Estimates, from a fitted model

Each compound, then its ML-estimated volume per atom [Å³]
Ca4MnFe2Cu3O11 = 11.7
ZnSi2Se12N12H14 = 15.5
NbRh12B6 = 11.6
KCuAsSe3 = 26
NH10SnHf3Br3 = 14.8
MnN5 = 13.7
Ba0.1Cd0.9Se = 28
C6Se2N3ClO2F3 = 15.9
K4TmB8PO18 = 12.8
GdMgS = 22
AlBi2Se2ICl4 = 29
Bi8As3H27Pb2 = 16.2
CoISHg = 25
BaH4C4S6 = 17.4
FeCr(TeO4)2 = 12.0
TbNdSbAs = 28